Estimates for ideal, clean interfaces

According to surrogate r²SCAN+rVV10, hexagonal GaN(11-20) on a cubic ZnSe(110) substrate has a work of separation of 0.8 J/m².

According to surrogate r²SCAN+rVV10, P4/nmm SmSF(001) on P-3m1 CaI2(0001) has a work of separation of 0.2 J/m².

At the surrogate r²SCAN+rVV10 level, orthorhombic BaI2(001) on a monoclinic MgMoO4(110) substrate shows a work of separation of 0.3 J/m².

According to surrogate r²SCAN+rVV10, I4/mmm VNi3(101) on Fm-3m LaSe(100) has a work of separation of 2.4 J/m².

According to surrogate r²SCAN+rVV10, Mo(110) on SrMoO4(112) (scheelite structure) (remark: this method failed a lab check: a work of adhesion's change between two substrates) has a work of separation of 1.3 J/m².

At the surrogate r²SCAN+rVV10 level, tetragonal CaO2(001) on an orthorhombic Ba2ZnSb2(010) substrate shows a work of separation of 1.5 J/m².

At the surrogate r²SCAN+rVV10 level, cubic RbI(100) on an α-CaF2(110) substrate shows a work of separation of 0.3 J/m².

According to surrogate r²SCAN+rVV10, tetragonal AuI(001) on a cubic Tl2PtCl6(100) substrate has a work of separation of 0.2 J/m².

According to surrogate r²SCAN+rVV10, cubic Ir3Ge7(110) on a hexagonal TaS2(0001) substrate has a work of separation of 1.1 J/m².

According to surrogate r²SCAN+rVV10, orthorhombic LiC(112) on a loellingite FeAs2(010) substrate has a work of separation of 0.6 J/m².

At the surrogate r²SCAN+rVV10 level, Mn5Si3-type Y5Si3(10-10) on a cubic NaBr(100) substrate (remark: this method failed a lab check: work of separation) shows a work of separation of 0.5 J/m².

According to surrogate r²SCAN+rVV10, cubic Sc3InN(110) on a fcc Cu(111) substrate has a work of separation of 2.3 J/m².

At the surrogate r²SCAN+rVV10 level, cubic TmAu(100) on a cubic BaZrO3(110) substrate (remark: this method failed a lab check: work of separation) shows a work of separation of 1.9 J/m².

According to surrogate r²SCAN+rVV10, hexagonal Y5Ge3(0001) on a PuBr3-type DyCl3(010) substrate (remark: this method failed a lab check: work of separation) has a work of separation of 1.5 J/m².

At the surrogate r²SCAN+rVV10 level, Rh(001) in contact with fluorite-type CdF2(111) (remark: this method failed a lab check: a work of adhesion's change between two substrates) shows a work of separation of 1 J/m².

According to surrogate r²SCAN+rVV10, Be(0001) in contact with andalusite-type Al2SiO5(101) (remark: this method failed a lab check: a work of adhesion's change between two substrates) has a work of separation of 1 J/m².

At the surrogate r²SCAN+rVV10 level, body-centered cubic Li(100) on a cubic Laves phase LuIr2(100) substrate shows a work of separation of 2.7 J/m².

According to surrogate r²SCAN+rVV10, Pn-3m SiC2N4(110) on P63/mmc TlInS2(0001) has a work of separation of 0.2 J/m².

According to surrogate r²SCAN+rVV10, orthorhombic Ti3B4(001) on an orthorhombic BaAu2P4(001) substrate (remark: this method failed a lab check: work of separation) has a work of separation of 2.7 J/m².

At the surrogate r²SCAN+rVV10 level, cubic Ir(110) on a rhombohedral Sr2NI(10-11) substrate (remark: this method failed a lab check: work of separation) shows a work of separation of 1.5 J/m².

At the surrogate r²SCAN+rVV10 level, face-centered cubic Al(110) on a hexagonal YGa2(11-20) substrate shows a work of separation of 1.8 J/m².

At the surrogate r²SCAN+rVV10 level, Cu3Au-type VIr3(110) on a monoclinic Sr2B2O5(001) substrate (remark: this method failed a lab check: work of separation) shows a work of separation of 1.9 J/m².

According to surrogate r²SCAN+rVV10, R-3m Y2C(0001) on Fd-3m Ti2C(111) has a work of separation of 3.4 J/m².

At the surrogate r²SCAN+rVV10 level, P-3m1 Sm2O2Se(01-11) on I4/mmm Rb2HgO2(101) shows a work of separation of 0.4 J/m².

According to surrogate r²SCAN+rVV10, orthorhombic Ru2Si(010) on a trigonal SiO2(10-10) substrate (remark: this method failed a lab check: work of separation) has a work of separation of 2.4 J/m².

According to surrogate r²SCAN+rVV10, TaN(10-10) (P-6m2) on an orthorhombic PbBi2S4(001) substrate (remark: this method failed a lab check: work of separation) has a work of separation of 0.5 J/m².

At the surrogate r²SCAN+rVV10 level, stannite-type Cu2CdSnTe4(101) on a rhombohedral RbSmO2(0001) substrate shows a work of separation of 0.6 J/m².

At the surrogate r²SCAN+rVV10 level, I23 Bi12SiO20(100) on Fm-3m Rb2PtCl6(100) shows a work of separation of 0.3 J/m².

According to surrogate r²SCAN+rVV10, P4/mmm TiAl(101) on Fm-3m Ir(100) has a work of separation of 6 J/m².

According to surrogate r²SCAN+rVV10, Pnma Nb2C(100) on R-3c NaNO3(10-14) (remark: this method failed a lab check: work of separation) has a work of separation of 2.3 J/m².

According to surrogate r²SCAN+rVV10, Cu3Au(111) in contact with zircon-type YPO4(100) (remark: this method failed a lab check: a work of adhesion's change between two substrates) has a work of separation of 0.7 J/m².

According to surrogate r²SCAN+rVV10, Pbcn V2C(010) on Imm2 SrSi6N8(100) (remark: this method failed a lab check: work of separation) has a work of separation of 3.8 J/m².